VMo2Cr6 [P4/mmm]; ML-r2SCAN; density of states at the Fermi energy including spin-orbit interaction 0.328 per eV per atom
BiW5Nb4 [P4/m]; ML-r2SCAN; density of states at the Fermi energy including spin-orbit interaction 0.540 per eV per atom